Estimates for ideal, clean interfaces

triclinic HfZrO₄(001) [baddeleyite (001)]/BaSnF₆(101̄0)
functional: surrogate r2SCAN+rVV10
ideal work of separation (W_sep): 1.3 J m⁻²

Im-3m W(110) on Pnma GdGaO3(001)
functional: surrogate r2SCAN+rVV10
remark: this method failed a lab check: work of separation
ideal work of separation (W_sep): 2.7 J m⁻²

P63/mmc InGaO3(0001) on Fddd Ag2SeO4(001)
functional: surrogate r2SCAN+rVV10
ideal work of separation (W_sep): 1 J m⁻²

P6222 NbSi2(10-10) on P-3m1 AgScSe2(10-10)
functional: surrogate r2SCAN+rVV10
remark: this method failed a lab check: work of separation
ideal work of separation (W_sep): 1.5 J m⁻²

ScPd₃(110)/CsO(011)
functional: surrogate r2SCAN+rVV10
remark: this method failed a lab check: work of separation
ideal work of separation (W_sep): 0.6 J m⁻²

tetragonal YSi₂(101)/ScRh₃(100)
functional: surrogate r2SCAN+rVV10
ideal work of separation (W_sep): 5.1 J m⁻²

ZrOS(110)/AgScO₂(0001)
functional: surrogate r2SCAN+rVV10
ideal work of separation (W_sep): 1.1 J m⁻²

Al(110)/MoB(001)
functional: surrogate r2SCAN+rVV10
ideal work of separation (W_sep): 2.9 J m⁻²

RuAl(110)/Ca₂Ga₂O₅(010)
functional: surrogate r2SCAN+rVV10
remark: this method failed a lab check: work of separation
ideal work of separation (W_sep): 2.2 J m⁻²

ThNi₂(101̄0)/CuAl(101̄)
functional: surrogate r2SCAN+rVV10
ideal work of separation (W_sep): 4.2 J m⁻²

PaIr₃(100)/VB₂(101̄2)
functional: surrogate r2SCAN+rVV10
ideal work of separation (W_sep): 5.5 J m⁻²

Fm-3m Rb2PbCl6(110) on P42/mnm RuIn3(101)
functional: surrogate r2SCAN+rVV10
ideal work of separation (W_sep): 1.4 J m⁻²

ZrRu(100)/K₂PtCl₆(100)
functional: surrogate r2SCAN+rVV10
remark: this method failed a lab check: work of separation
ideal work of separation (W_sep): 2.4 J m⁻²

P6/mmm LaGa2(10-11) on P-62m TaN(11-20)
functional: surrogate r2SCAN+rVV10
ideal work of separation (W_sep): 2 J m⁻²

V(110) in contact with LaAlO₃(101̄0)
functional: surrogate r2SCAN+rVV10
remark: this method failed a lab check: a work of adhesion's change between two substrates
separation work: 2 J m⁻²

VRh₃(111)/SrPd₅(0001)
functional: surrogate r2SCAN+rVV10
ideal work of separation (W_sep): 4.2 J m⁻²